Surrogate-model predictions

## Al(111) on ZrC(110) (rock salt structure)
estimated r2SCAN+rVV10 results
remark: this method has passed no lab check, and failed one on pairs that react
work of separation: 3.78 J/m²

## Co(0001)/YAlO3(001) interface
estimated r2SCAN+rVV10 results
remark: this method failed a lab check: a work of adhesion's change between two substrates
work of separation: 1.56 J/m²

## KLaO2(10-14)/Sc2S3(001)
estimated r2SCAN+rVV10 results
work of separation: 0.95 J/m²

## TaB2(10-11)/CaCl2(110)
estimated r2SCAN+rVV10 results
remark: this method failed a lab check: work of separation
work of separation: 0.43 J/m²

## PrHg(111)/RuSi(110)
estimated r2SCAN+rVV10 results
remark: this method failed a lab check: work of separation
work of separation: 3.02 J/m²

## Pm-3n W(110) on I-42d AgGaTe2(110)
estimated r2SCAN+rVV10 results
remark: this method failed a lab check: work of separation
work of separation: 2.37 J/m²

## FeAl3Si2(001)/LaS(100)
estimated r2SCAN+rVV10 results
work of separation: 1.74 J/m²

## PtIn2(110)/SrO(100)
estimated r2SCAN+rVV10 results
remark: this method failed a lab check: work of separation
work of separation: 0.68 J/m²

## P4132 Nb3Al2C(110) on F-43m BeTe(110)
estimated r2SCAN+rVV10 results
remark: this method failed a lab check: work of separation
work of separation: 1.55 J/m²

## ScVO4(100)/CuRhO2(10-14)
estimated r2SCAN+rVV10 results
work of separation: 0.92 J/m²

## SrMoO4(001)/Ag2ZnSnS4(001)
estimated r2SCAN+rVV10 results
work of separation: 0.55 J/m²

## NiMnSb(100)/TiC(100)
estimated r2SCAN+rVV10 results
work of separation: 2.96 J/m²

## MgPd(110)/HoHg(111)
estimated r2SCAN+rVV10 results
work of separation: 2.19 J/m²

## Ti3InN(100)/RuAl(110)
estimated r2SCAN+rVV10 results
work of separation: 4.23 J/m²

## Tc(0001)/Hf3Te2(001)
estimated r2SCAN+rVV10 results
work of separation: 1.41 J/m²

## Ru(0001)/Ti2C(111)
estimated r2SCAN+rVV10 results
work of separation: 5.69 J/m²

## TiSi(110)/Cs2PtCl6(100)
estimated r2SCAN+rVV10 results
remark: this method failed a lab check: work of separation
work of separation: 0.47 J/m²

## ScPt(111)/TiAl(001)
estimated r2SCAN+rVV10 results
work of separation: 3.71 J/m²

## Pt2Si(100)/PdCoO2(01-12)
estimated r2SCAN+rVV10 results
work of separation: 2.04 J/m²

## CuPd(110)/BaF2(111) interface
estimated r2SCAN+rVV10 results
remark: this method failed a lab check: a work of adhesion's change between two substrates
work of separation: 0.63 J/m²

## Fm-3m Al(100) on P63/mmc Er(10-11)
estimated r2SCAN+rVV10 results
work of separation: 2.7 J/m²

## Ir4Si5(001)/CuSbS2(001)
estimated r2SCAN+rVV10 results
remark: this method failed a lab check: work of separation
work of separation: 1.84 J/m²

## CaCd2P2(10-11)/triclinic HfZrO4(101) [baddeleyite (-101)]
estimated r2SCAN+rVV10 results
work of separation: 1.06 J/m²

## Fd-3m LaNi2(110) on Pm-3m YPd3(110)
estimated r2SCAN+rVV10 results
work of separation: 3.21 J/m²